ML-r2SCAN+rVV10 with HSE06 band edges gives Cu₃Al(100)/MgO(100) (remark: this method failed a lab check) a Schottky barrier Φ_n of 3.49 eV.

ML-r²SCAN gives SmZn₂AsRuO₂ (No. 129) a plasma frequency of 2.57 eV.

an ML model of a learned potential gives amorphous N₄₄Se₅₆ a specific mass of 3.76 g/cm3.

ML-HSE06 + spin-orbit coupling predicts that the junction between In₀.₇₅Al₀.₂₅As₀.₇₅P₀.₂₅ and GaAs₁₋ₓSbₓ (x = 0.75), strained to InP (001) (remark: this method failed a lab check) has a conduction band offset ΔE_c (positive if lower in In₀.₇₅Al₀.₂₅As₀.₇₅P₀.₂₅) of 0.35 eV.

ML-r²SCAN gives PdSb on GaN(000-1) an interfacial energy γ of 1.56 J/m².

ML-r2SCAN+rVV10 with HSE06 band edges predicts that CuZn(110)/SrF₂(111) has a Schottky barrier Φ_n of 3.59 eV.

ML-r2SCAN+rVV10 predicts that Sr4Zr3TiO12 (I4mm) has a B_0 of 165 GPa.

ML-r2SCAN+rVV10 predicts that C2/m Ni3Sn4(100) on Fd-3m C(111) (remark: this method failed a lab check) has a separation work of 4.08 J/m².